Estimates, from a fitted model

For each compound: ML-estimated volume per atom V₀ [Å³]; ML-estimated heat of formation [eV per atom]
La₀.₂Gd₁.₈Ge₂O₇, 13.32 -2.89
MnNd₆Si₂Se₁₂Cl₄, 24.9 -1.77
Y₂B₅, 12.16 -0.67
Cs₂SBr₄O₂, 32.1 -1.41
Li₂Zn₂O₃, 10.29 -1.92
V₁₁AgP₃O₂₇, 11.36 -2.49
Li₂TiPd₂C₄O₁₅, 11.09 -1.64
Cs3Sr3HfSe3F7, 23.9 -3.17
Ce₂ScN₃, 14.61 -1.88
CrInRuAg, 16.04 0.02
Y₀.₀₁₈₈WN₀.₉₂₁₂, 10.46 -0.28
Bi₀.₉Y₀.₁NO₃, 14.28 -0.78
TiO₀.₁₂Cl₁.₈₈, 21.3 -1.90
LiGaH₉C₂N, 9.95 -0.22
Cs2CdGe4S10, 27.3 -0.79
La2NdSi2 (I4/mmm), 27.2 -0.76